Task: estimate the ML-r2SCAN result for a Ga3Sc gate electrode on a-Al2O3 (remark: a learned potential made the glass).
Answer: unrelaxed work of separation 1.38 J/m²

Q: What does ML-r2SCAN give for Ga15Fe5CoRh12 [C2/m]?
A: The shear modulus is 77 GPa.

Task: estimate the ML-r2SCAN result for the point defect Vac_Ni[0] in NiTa6S8 [R-3] (Ni-rich regime).
Answer: formation energy 0.24 eV

Q: What does ML-HSE06 with spin–orbit coupling give for the AlSb0.25As0.75/Hg0.25Mg0.75S0.3125Se0.6875 heterojunction grown on ZnTe(001) (remark: this method failed a lab check)?
A: The hole barrier from the first layer into the second is 1.27 eV.

Task: estimate the ML-r2SCAN with HSE06 band edges result for the point defect N_Se in Rb2PdSe2 [Cmc2_1] (remark: further charges may be stable).
Answer: transition level above valence band (0/-1) 1.74 eV

Task: estimate the ML-r2SCAN+U result for ZnZrNb2O8 (010) [P2/c] (from the bulk band edges).
Answer: ionization potential 7.84 eV

Q: What does ML-r2SCAN give for the (0001) surface of V4Ti [R-3m]?
A: The work function is 3.68 eV.

Task: estimate the ML-r2SCAN+rVV10 result for glassy Zr0.66Ta0.18Zn0.16Ox (remark: a learned potential made the glass).
Answer: density 6.14 g/cm³

Q: What does ML-r2SCAN+rVV10 give for P4/mmm PdHg(111) on P63/mmc ScAl3C3(0001) (remark: this method failed a lab check)?
A: The work of separation is 2.29 J/m².

Task: estimate the ML-r2SCAN result for glassy Ga0.93Mg0.07Ox (remark: a learned potential made the glass).
Answer: static dielectric constant 11.1

Task: estimate the ML-r2SCAN+rVV10 result for glassy Te0.61Ge0.2P0.19 (remark: a learned potential made the glass).
Answer: density 5.10 g/cm³

Task: estimate the ML-r2SCAN result for Be3Zn2Ag10Ge5S20 [R-3].
Answer: mean lattice thermal conductivity with one isotope of each element at 300 K by the Boltzmann equation in r2SCAN 0.46 W/(m K)